compound & symmetry & system & theory & κ$_{ph}$ ∥ c [W/(m K)] \\
\hline
NaS$_2$Sb & No. 15 & T/K = 300 & ML-r2SCAN+rVV10 & 1.91 \\
As$_3$LaO$_9$ & No. 4 & T/K = 300 & ML-DFT (r2SCAN) & 1.06 \\